ML estimates for possibly hypothetical materials (not calculations):

Calculations on Al0.61Y0.39O1.5 glass with ML-r2SCAN with HSE06's shift (remark: a learned potential made the glass; this method failed a lab check) yield a predicted Tauc gap of 5.7 eV.
Calculations on the (110) face of Sr2AgSi (strontium silver silicide) (P2_1/m) with ML-r²SCAN yield an adsorption energy of CO by r2SCAN of -1.4 eV.
With ML-HSE, we obtain for a (001)-oriented Sm3ScO3N2 surface (Pnma) (from the bulk band edges) (remark: 4f levels left out) an ionization potential of 4.5 eV.
With ML-r2SCAN+rVV10, we obtain for VHTeSe (R3m) a hole mass of 1.1 m_e.
Calculations on Si0.6Al0.23Li0.17O1.63 glass with ML-r²SCAN (remark: a learned potential made the glass) yield a static dielectric constant of 5.2.
Calculations on the (011) surface of NiNbO3 (P-1) with ML-r²SCAN yield an ionization potential of 4.4 eV.
With ML-RPBE, we obtain for the (10-10) surface of LuCrGe (P-6m2) an adsorption energy of CO by RPBE of -1.8 eV.
With ML-r2SCAN+rVV10, we obtain for BL CuSe2I (remark: this method failed a lab check) a work of separation of 0.28 J/m².
Calculations on Mg_Sb in Sb2(SO4)3 (P2_1/c) with ML-r2SCAN with HSE06 band edges (remark: further charges may be stable) yield a transition level above valence band (0/-1) of 1.4 eV.
Calculations on Nb7B6C3 (Cmmm) with ML-r²SCAN yield a bulk modulus of 293 GPa.
Calculations on NaGaS2 (sodium gallium sulfide) (P3m1) (temperature: 300) with ML-r²SCAN yield a mean lattice thermal conductivity with one isotope of each element at 300 K by the Boltzmann equation in r2SCAN of 3 W/(m K).
With ML-HSE, we obtain for Bi2ThHfO7 (bismuth thorium hafnium oxide) (Cmcm) an electronic permittivity of 5.2.
With ML-r2SCAN+U, we obtain for Sr3YCo2O8 (strontium yttrium cobalt oxide) (Pm) a shear modulus of 73 GPa.
With ML-r2SCAN+rVV10, we obtain for the (110) face of Ca2SnS4 (calcium tin sulfide) (I-42d) a surface energy of 0.6 J/m2.
With ML-r2SCAN+rVV10, we obtain for Ga0.55Si0.23As0.13Se0.09 glass (remark: a learned potential made the glass) a formation energy of -0.1 eV/atom.
Calculations on the (114) surface of Fe8Co6Si9Pd3 (I-4) with ML-r²SCAN yield a work function of 4.8 eV.